Within ML-r2SCAN, Ti2NbSi [Amm2] is found to have a shear modulus of 73 GPa.